Q: What does ML-DFT-r2SCAN give for IrPd4Au [P4/mmm]?
A: The least unscreened plasma energy over polarisations is 4.9 eV.

Q: What does ML-DFT-r2SCAN give for Al4Zn10CrGa3Au2 [Cm]?
A: The least unscreened plasma energy over polarisations is 2.8 eV.

Task: estimate the ML-DFT-r2SCAN result for Ti4Rh5Al [P4/mmm].
Answer: least unscreened plasma energy over polarisations 2.9 eV

Task: estimate the ML-r²SCAN+rVV10 result for CuTeSe2 [P2_1/m].
Answer: least unscreened plasma energy over polarisations 1.0 eV

Q: What does ML-DFT-r2SCAN give for CaMgRh4Ge4 [P4/mmm]?
A: The least unscreened plasma energy over polarisations is 3.6 eV.

Task: estimate the ML-DFT-r2SCAN result for MnY2Cu3 [P2/c].
Answer: least unscreened plasma energy over polarisations 2.3 eV

Task: estimate the ML-DFT-r2SCAN result for ScPd6In [P6_3/mmc].
Answer: least unscreened plasma energy over polarisations 3.4 eV

Q: What does ML-DFT-r2SCAN give for Zr6MnZn5 [R3]?
A: The least unscreened plasma energy over polarisations is 1.7 eV.

Q: What does ML-DFT-r2SCAN give for CoNi14Ga [Amm2]?
A: The least unscreened plasma energy over polarisations is 4.8 eV.

Task: estimate the ML-DFT-r2SCAN result for LaRh3SnMn [Cmcm].
Answer: least unscreened plasma energy over polarisations 2.2 eV

Q: What does ML-DFT-r2SCAN give for Sc3VZn2 [C2/c]?
A: The least unscreened plasma energy over polarisations is 1.6 eV.

Task: estimate the ML-DFT-r2SCAN result for MgZr2Ir2 [P4/mbm].
Answer: least unscreened plasma energy over polarisations 3.8 eV